Estimates from a network trained on simulations for materials that may not exist:

glassy Se-Ge-Te (28 at.% Ge and 9 at.% Te, balance Se) / ML-r²SCAN+D3 (remark: a learned potential made the glass) / formation energy -0.14 eV/atom
Be$_{2}$SiAsP$_{3}$ (Cc, #9) / ML-DFT (r2SCAN) (remark: without LO-TO splitting) / highest-frequency Γ mode without LO–TO splitting 624 cm-1